Task: estimate the ML-HSE06 result for cubic hafnium tungstate.
Answer: ε_inf 3.18

Q: What does ML-r2SCAN give for orthorhombic Mg2Ag3Au4 (P222_1, #17)?
A: The ωp is 6.71 eV.

Q: What does ML-HSE06 give for SrBiZnNbO6 (Pnma)?
A: The predicted energy gap is 4.24 eV.

Task: estimate the ML-r2SCAN with HSE06 band edges result for W on an O-terminated diamond(001) substrate (remark: this method failed a lab check).
Answer: Schottky barrier height for electrons 3.30 eV

Task: estimate the ML-r2SCAN+rVV10 result for Rh3TlCdS2 (R-3m).
Answer: bulk modulus B0 116 GPa

Q: What does ML-r2SCAN give for the (010) surface of Li3Ta8Ir8Al3Ge5 (Cm)?
A: The surface energy γ is 2.48 J/m².

Q: What does ML-r2SCAN give for a neutral missing terbium atom (v_Tb) in monoclinic Tb2Pt6Cu (C2/m, #12) (terbium-rich environment)?
A: The E_form is 5.37 eV.

Q: What does ML-r2SCAN give for the cubic Fe2Pt (210) surface (Fd-3m, #227)?
A: The surface energy γ is 2.23 J/m².

Task: estimate the ML-r2SCAN result for orthorhombic Sr3GaAlGe2 (Imm2, #44).
Answer: ρ(300 K) 66 μΩ cm

Task: estimate the ML-PBEsol result for hexagonal CaFe3Si2 (P6/mmm, #191).
Answer: ρ(300 K) 59 μΩ cm

Task: estimate the ML-r2SCAN result for orthorhombic Fe3Ni8Ru (Pca2_1, #29).
Answer: ρ(300 K) 12.2 μΩ cm

Task: estimate the ML-r2SCAN result for trigonal Sc5Ti7N11 (P312, #149).
Answer: ρ(300 K) 37.9 μΩ cm